Throughout this document, values are a machine-learned model's estimates of what the named functional would produce, not calculations or measurements. Some random noise has been added.

Note that the ML-r2SCAN+rVV10 relaxed separation energy per unit area for Nb(110)/niobium monoxide-type NbO(110) with N at 0.85 monolayer coverage between film and substrate (remark: this method has passed no lab check, and failed one on pairs that react) is 3.56 J/m².
Entry for Ir(111) deposited over F impurities at 8.8e14 cm⁻² on ruthenium diboride-type OsB2(210) (remark: not checked against measurements): ML-r2SCAN work of adhesion (energy per area to part the interface into relaxed surfaces, leaving the impurity where the energy is lower) = 0.7 J/m².
The ML-HSE06 number for the pairing energy (isolated neutral defects minus neutral pair, positive if bound) of one Ag atom in an interstitial position and a single vanadium interstitial in adjacent positions in the SiGe (F-43m) lattice is 0.8 eV.
Evaluating the pair binding energy (neutral charge states, negative if unbound) for the 1NN complex of an extra vanadium atom between lattice sites with the O interstitial in SiGe (F-43m) with ML-HSE06 gives 0.9 eV.
With exchange and correlation described by ML-r2SCAN, the interface segregation energy for an extra Cl atom between lattice sites at the interface of Si(001) with an overlayer of Ni3Ge (remark: an idealized interface) is -3.22 eV.
The entry for a single Ni interstitial with a substitutional Hf atom as its nearest neighbour in germanium records the ML-HSE06 binding energy (energy released when two neutral defects form a neutral pair) as about 1.12 eV.
Within the ML-r2SCAN+rVV10 approximation, the film-substrate work of separation (including relaxation, with the impurity remaining on the surface where it is more stable) for the Cu(111)/Ti-ended Ti5Si3(10-11) (Mn5Si3 structure) boundary decorated with a sheet density of 4.9e14 B atoms per cm² (remark: this method has passed no lab check, and failed one on pairs that react) takes the value 3.4 J/m2.
We report the ML-HSE06 neutral-pair binding energy for a single Se atom replacing O as a nearest neighbour of one Fe atom in place of a host Be atom in wurtzite BeO as 1.1 eV.
